{"formula": "CaAg5", "sg": "P-1, #2", "xc": "ML-r²SCAN", "estimated bandgap energy [eV]": 0.00}
{"formula": "Ca2Pd6Ta", "sg": "C2/m", "case": "(001) surface", "xc": "ML-r²SCAN", "workfunction [eV]": 3.36}